Within an ML model of the study of adsorption in HSE06+D4 (starting from r2SCAN's structures), the (010) surface of GdFeZn2 (Cmcm) is found to have an energy change on fluorine adsorption using the HSE06 hybrid functional with Grimme's D4 dispersion of -2.48 eV.
The (001) surface of RuZn2Ga (Pmma) was studied in ML-RPBE, where its N adsorption energy (RPBE) equals 0.80 eV.
A (110) slab of Ti8VGe2 (C2/m) was studied in ML-RPBE, where its S adsorption energy (RPBE) equals -3.29 eV.
A (101) slab of CaZn3Al2 (Pnma) was studied in an ML model of the study of adsorption in HSE06 (starting from r2SCAN's structures), where its HSE06 adsorption energy of H equals -0.37 eV.
The (011) surface of ScPdGa2 (Pnma) was studied in ML-RPBE, where its O adsorption energy (RPBE) equals -1.59 eV.
Within ML-RPBE, a (001) slab of CaMn4C4 (I4/m) is found to have a H adsorption energy (RPBE) of -0.56 eV.
Within ML-RPBE, a (100) slab of ZnNd2O4 (Fd-3m) is found to have a H adsorption energy (RPBE) of 0.09 eV.
Within ML-RPBE, a (212) slab of Ti4MnRh5 (Pmmm) is found to have a C adsorption energy (RPBE) of 1.65 eV.
A (20-1) slab of SmNbO4 (P2_1/c) was studied in an ML model of the study of adsorption in HSE06+D4 (starting from r2SCAN's structures), where its adsorption energy E_ads of CO calculated using HSE06 with the D4 dispersion correction equals -0.44 eV.
Within ML-RPBE, the (112) surface of Ca2IrAuN (P4/mmm) is found to have a H adsorption energy (RPBE) of -0.46 eV.
Within ML-RPBE, a (001) slab of La2AgSi2 (C2/m) is found to have a H adsorption energy (RPBE) of -0.44 eV.
Within ML-RPBE, a (10-10) slab of Hf5Zr10As9C3 (P6_3/mcm) is found to have a N adsorption energy (RPBE) of -1.42 eV.
A (221) slab of As5Pd3 (Cmmm) was studied in ML-r2SCAN, where its CH3 adsorption energy (r2SCAN) equals 0.56 eV.
The (011) surface of La2HfN3 (Immm) was studied in an ML model of the study of adsorption in HSE06 (starting from r2SCAN's structures), where its HSE06 adsorption energy of O equals -1.94 eV.
Within an ML model of the study of adsorption in HSE06+D4 (starting from r2SCAN+rVV10's structures), the (221) surface of YMo2Si (Cmcm) is found to have an energy change on oxygen adsorption using the HSE06 hybrid functional with Grimme's D4 dispersion of -2.75 eV.
A (211) slab of LaCu7Pt56 (Fm-3m) was studied in ML-RPBE, where its H adsorption energy (RPBE) equals -0.51 eV.